Approximate values: calculated results with some random noise added.

At the approximate r2SCAN level, the upper bound to the energy barrier for migration in three dimensions for He migration by the interstitial mechanism in GeO2 (P3121, α-quartz, charge 0) is 0.7 eV.
The approximate r2SCAN value of the upper bound on the migration barrier in the (0 1 0) plane for migration of the potassium interstitial in polar orthorhombic HfO₂ (Pca2₁, q=+1) is about 1.78 eV.
We consider vacancy-mediated sulfur diffusion on the nitrogen sublattice in WC-type NTa (P-6m2), for which the approximate r2SCAN upper bound to the energy barrier for migration in three dimensions is about 8.18 eV.
Approximate r2SCAN | migration of the hydrogen interstitial in tetragonal OSn (P4/nmm, q=+1) | upper bound to the energy barrier for migration in three dimensions | about 0.89 eV
The approximate r2SCAN functional places the upper bound on the migration barrier in the (0 1 0) plane for migration of the ruthenium interstitial in polar orthorhombic HfO₂ (Pca2₁, q=+2) at about 3.9 eV.
Note on Ge migration by the interstitial mechanism in Si2N2O (Cmc21, orthorhombic, charge 0): upper bound on the migration barrier in the (1 0 0) plane with approximate r2SCAN is about 3.47 eV.
Evaluating the upper bound to the energy barrier for migration in three dimensions for vacancy-mediated carbon diffusion on the nitrogen sublattice in β-N₄Si₃ (P6₃/m, q=0) (remark: In r2SCAN a form with the empty site further from the guest, or the host further rearranged, lies up to 0.4 eV below the lowest compact form; The program warned of excitonic_instability at the lowest form or on the highest hop, so an electronic state may not be the lowest; At the highest saddle the closed shell isn't the lowest electronic state) with approximate r2SCAN gives 5.3 eV.
As for migration of the hydrogen interstitial in orthorhombic N₂OSi₂ (Cmc2₁, q=-1), the upper bound on the migration barrier in the (1 0 0) plane with approximate r2SCAN comes out at about 1.07 eV.
With the approximate r2SCAN functional, the upper bound to the energy barrier for migration in three dimensions for vacancy-mediated carbon diffusion on the oxygen sublattice in polar orthorhombic HfO₂ (Pca2₁, q=-2) works out to 3.6 eV.
The short answer is that the approximate r2SCAN upper bound to the energy barrier for migration in three dimensions for vacancy-mediated calcium diffusion on the yttrium sublattice in rhombohedral FOY (R-3m, q=-4) (remark: The guest and the vacancy have formal charges of one sign, so they may repel, and be kept together only by the definition) is about 4.00 eV.
The approximate r2SCAN number for the upper bound to the energy barrier for migration in three dimensions of vacancy-mediated boron diffusion on the gallium sublattice in β-Ga₂O₃ (C2/m, q=-3) is 3.53 eV.
The upper bound on the migration barrier in the (0 1 0) plane obtained with approximate r2SCAN for Zr migration by the interstitial mechanism in HfO2 (P21/c, monoclinic, charge +4) is 2.70 eV.
